By comparison, the ML-estimated band gap of La2VCuO6 is 1.0 eV.
NiClF is known to have a room-temperature ML-estimated energy gap of 4.5 eV.
Keep in mind that the ML-estimated band gap of C5HMnO4 is 1.86 electron volts.
The room-temperature ML-estimated band-gap energy of PrAg(MoO4)2 comes to 3.17 eV.